Within ML-RPBE, the (012) surface plane of MnCrSc in I2_12_12_1 is found to have an adsorption energy of H by RPBE of -0.8 eV. The (100) surface plane of TiPd2Te3 in P2_1/m was studied in ML-RPBE, where its adsorption energy of N by RPBE equals 1.5 eV.